Estimates from a network trained on simulations for real and hypothetical materials (not simulated directly)

With ML-r²SCAN+rVV10, we obtain for Sr3O2(OH)2 (R-3m) a distance to the next conduction band of 1.20 eV.
With ML-r2SCAN, we obtain for PbHg(SeO4)3 (Pmm2) a distance to the next conduction band of 1.38 eV.
With ML-r²SCAN+rVV10, we obtain for Ra2PI (R-3m) a distance to the next conduction band of 1.74 eV.
With ML-r²SCAN+rVV10, we obtain for RaCa2CdTe4 (Cmcm) a distance to the next conduction band of 0.07 eV.
With ML-r2SCAN, we obtain for KPt2P5O15 (Pc) a distance to the next conduction band of 0.03 eV.
Calculations on Cs3Cd2Cl2F5 (I4/mmm) with ML-r2SCAN yield a distance to the next conduction band of 1.03 eV.
Calculations on RbNaMg3Se4 (Cm) with ML-r²SCAN+rVV10 yield a distance to the next conduction band of 1.09 eV.
Calculations on CdTa2O6 (P-31m) with ML-r2SCAN yield a distance to the next conduction band of 0.32 eV.